Estimates for ideal, clean interfaces

ML-estimated r²SCAN+rVV10 gives tetragonal Y2BiO2(001) on top of β-KBiS2(11-20) (remark: this method failed a lab check: work of separation) a work of separation of 1.57 J/m². ML-estimated r²SCAN+rVV10 predicts that P42/nmc Nb4O5(201) on I4/mmm WSi2(110) has a work of separation of 2.47 J/m². ML-estimated r²SCAN+rVV10 gives hexagonal Nb3Te4(10-10) on top of fcc Pb(100) a work of separation of 1.03 J/m². ML-estimated r²SCAN+rVV10 gives Au(111) on a PdSi(011) substrate (remark: this method has passed no lab check, and failed one on pairs that react) a work of separation of 2.41 J/m². ML-estimated r²SCAN+rVV10 gives orthorhombic Cu3Ge(001) on top of scheelite CaWO4(001) (remark: this method failed a lab check: work of separation) a work of separation of 0.53 J/m². ML-estimated r²SCAN+rVV10 predicts that Ca(111) on Ta2Si(101) (CuAl2 structure) (remark: this method has passed no lab check, and failed one on pairs that react) has a work of separation of 2.02 J/m². ML-estimated r²SCAN+rVV10 gives Im-3m Li(110) on I4/mcm CuAl2(110) a work of separation of 1.91 J/m². ML-estimated r²SCAN+rVV10 predicts that tetragonal MoSi2(001) on top of orthorhombic Pt2Ge3(001) has a work of separation of 2.29 J/m². ML-estimated r²SCAN+rVV10 predicts that Fm-3m VH2(110) on P63/mmc MoSe2(0001) (remark: this method failed a lab check: work of separation) has a work of separation of 1.06 J/m². ML-estimated r²SCAN+rVV10 predicts that hexagonal TaS2(0001) on top of trigonal La2O3(01-11) (remark: this method failed a lab check: work of separation) has a work of separation of 0.84 J/m². ML-estimated r²SCAN+rVV10 gives orthorhombic NiSi(011) on top of tetragonal TaP(103) a work of separation of 2.25 J/m². ML-estimated r²SCAN+rVV10 gives CuAu(101) on ZnO(10−10) (wurtzite structure) (remark: this method failed a lab check: a work of adhesion's change between two substrates) a work of separation of 1.38 J/m². ML-estimated r²SCAN+rVV10 predicts that cubic Si(110) on top of c-BN(110) has a work of separation of 1.07 J/m². ML-estimated r²SCAN+rVV10 predicts that AlB2-type ThNi2(10-11) on top of α-SnWO4(010) (remark: this method failed a lab check: work of separation) has a work of separation of 2.11 J/m². ML-estimated r²SCAN+rVV10 predicts that Ce(111) on a Sc-terminated ScB2(0001) substrate (remark: this method has passed no lab check, and failed one on pairs that react) has a work of separation of 2.23 J/m². ML-estimated r²SCAN+rVV10 gives Pm-3m Ti3AlC(100) on P63mc BeO(10-10) (remark: this method failed a lab check: work of separation) a work of separation of 1.76 J/m². ML-estimated r²SCAN+rVV10 predicts that orthorhombic Ag3Sn(001) on top of orthorhombic Ca2Si(100) (remark: this method failed a lab check: work of separation) has a work of separation of 1.37 J/m². ML-estimated r²SCAN+rVV10 predicts that bcc W(110) on top of C40 NbGe2(10-10) has a work of separation of 3.73 J/m². ML-estimated r²SCAN+rVV10 gives Pm-3m TiTc(111) on P-3m1 ZrSe2(0001) (remark: this method failed a lab check: work of separation) a work of separation of 1.77 J/m². ML-estimated r²SCAN+rVV10 gives I4/mmm MoSi2(101) on P-42m AgIn5Se8(001) (remark: this method failed a lab check: work of separation) a work of separation of 0.71 J/m². ML-estimated r²SCAN+rVV10 predicts that cubic Mo3Si(100) on top of tetragonal BaTe2(112) (remark: this method failed a lab check: work of separation) has a work of separation of 1.96 J/m². ML-estimated r²SCAN+rVV10 predicts that tetragonal SnO(001) on top of tetragonal TlAlF4(001) has a work of separation of 0.28 J/m². ML-estimated r²SCAN+rVV10 gives tetragonal AgInS2(110) on top of rhombohedral CsICl2(01-12) a work of separation of 0.36 J/m². ML-estimated r²SCAN+rVV10 gives La(111) on a quartz-structured SiO2(0001) substrate (remark: this method failed a lab check: a work of adhesion's change between two substrates) a work of separation of 0.39 J/m². ML-estimated r²SCAN+rVV10 gives cubic Nb3Sn(100) on top of cubic Cu3VS4(100) (remark: this method failed a lab check: work of separation) a work of separation of 2.16 J/m². ML-estimated r²SCAN+rVV10 predicts that cubic TaN(100) on top of tetragonal PdS(001) (remark: this method failed a lab check: work of separation) has a work of separation of 2.17 J/m². ML-estimated r²SCAN+rVV10 gives Li(110) on a Mg-terminated KMgF3(001) substrate (remark: this method failed a lab check: a work of adhesion's change between two substrates) a work of separation of 0.59 J/m². ML-estimated r²SCAN+rVV10 predicts that hexagonal Co(10-10) on top of cubic Si(111) (remark: this method failed a lab check: work of separation) has a work of separation of 3.64 J/m². ML-estimated r²SCAN+rVV10 gives Fm-3m Ir2P(110) on Fm-3m AgCl(110) (remark: this method failed a lab check: work of separation) a work of separation of 1.56 J/m². ML-estimated r²SCAN+rVV10 predicts that CsCl-type NdCd(110) on top of orthorhombic ZrGe2(021) has a work of separation of 2.13 J/m². ML-estimated r²SCAN+rVV10 predicts that orthorhombic BaI2(001) on top of perovskite YCrO3(110) has a work of separation of 0.82 J/m². ML-estimated r²SCAN+rVV10 gives orthorhombic CoB(210) on top of monoclinic Hf2Te(001) a work of separation of 2.02 J/m².